Note: every value here is a machine-learned estimate of the named method's result; none was calculated or measured. Some random noise has been added.

We consider one N atom in place of a host Si atom at the junction of C$_{49}$-TiSi$_2$ and SiGe(100) (remark: an idealized interface), for which the ML-r2SCAN meta-GGA dopant segregation energy (positive if the dopant prefers the semiconductor interior to every interface site) is -3.6 eV.
The ML-r2SCAN meta-GGA data give the dopant segregation energy (positive if the dopant prefers the semiconductor interior to every interface site) for In at a site normally held by Si at the Mn$_5$Ge$_3$ (Mn5Si3 type)/SiGe(110) interface (remark: an idealized interface) as about -1.3 eV.
Turning to an interstitial Li atom where Hf$_5$Ge$_3$ meets SiGe(110) (remark: an idealized interface), the ML-r2SCAN meta-GGA segregation energy amounts to -0.4 eV.
Density functional theory with ML-r2SCAN meta-GGA puts the segregation energy (dopant energy at the best interface site minus that inside the semiconductor) for Hf$_5$Si$_3$ on Ge(100) with Si on the Ge sublattice at the interface (remark: an idealized interface) at about -0.09 eV.
The ML-r2SCAN meta-GGA number for the interfacial segregation energy of Ga on the Ge sublattice sitting between the Nb$_3$Ga film and the Ge(110) surface (remark: an idealized interface) is about -0.72 eV.
Turning to the NbIr/SiGe(100) interface with Zn on the Si sublattice (remark: an idealized interface), the ML-r2SCAN meta-GGA bulk-to-interface transfer energy (dopant energy at the best interface site minus that in the semiconductor) amounts to -1.2 eV.
Question: For an interstitial Pd atom at the Si(110) face beneath a layer of In (body-centred tetragonal) (remark: an idealized interface), what is the best-site segregation energy in ML-r2SCAN meta-GGA? Answer: -2.2 eV.
For a system consisting of Li on Ge(100) with the C_i defect at the interface (remark: an idealized interface), the ML-r2SCAN meta-GGA dopant segregation energy is about -3.3 eV.
ML-r2SCAN meta-GGA puts the dopant segregation energy (positive if the dopant prefers the semiconductor interior to every interface site) for the TaB$_2$ (AlB2 type)/Si(110) heterointerface hosting a single F interstitial (remark: an idealized interface) at -1.89 eV.
Applied to the Rh$_3$Se$_8$ (relaxed from COD 9008145)/Si(100) interface with a single Ni interstitial (remark: an idealized interface), ML-r2SCAN meta-GGA gives the segregation energy (energy change on moving the dopant from inside the semiconductor to its most stable interface site) as about -0.6 eV.
The ML-r2SCAN meta-GGA prediction for the interfacial segregation energy of interstitial Mo at the buried interface of BaSi$_6$-covered Si(100) (remark: an idealized interface) is -0.67 eV.
Turning to the N-on-Si substitution sitting between the amorphous ZrO$_{1.71}$N$_{0.19}$ film and the SiGe$_3$(001) surface (remark: an idealized interface; a learned potential made the glass), the ML-r2SCAN meta-GGA segregation energy (negative when the best interface site is more stable than a site inside the semiconductor) amounts to about -2.0 eV.
The ML-r2SCAN meta-GGA result for the interface segregation energy (referenced to the dopant inside the semiconductor, negative if the best interface site attracts it) of substitutional In on the Ge site at the buried interface of V (bcc)-covered Ge(100) (remark: an idealized interface) is about -0.7 eV.
The dopant segregation energy (positive if the dopant prefers the semiconductor interior to every interface site) obtained with ML-r2SCAN meta-GGA for an interface between Mo and Si(110) containing the H interstitial (remark: an idealized interface) is -1.47 eV.
ML-r2SCAN meta-GGA predicts the segregation energy (best interface site versus semiconductor bulk, negative values favour pile-up) for P at a site normally held by Si at the interface of amorphous Al$_{0.6}$Nd$_{0.4}$O$_{1.5}$ on Si(100) (remark: an idealized interface; a learned potential made the glass) to be about -0.6 eV.
